Estimates, from a fitted model

For each compound: ML-estimated volume per atom [Å³]; ML-estimated energy of formation [eV atom⁻¹]; ML-estimated Debye temperature Θ_D [K]
Y3P2, 24.3, -1.51, 330
Te3As2O11, 14.36, -1.25, 291
Cd2MgP2, 20.9, -0.43, 285
Hg2CeSi2, 21.4, -0.40, 222
FeY4S7O3, 18.67, -2.22, 342
Cs3LaP2Se8, 33.7, -1.15, 140
Sn0.02Ge0.98Te, 27.4, -0.22, 212
RbAgCl2, 27.5, -1.44, 161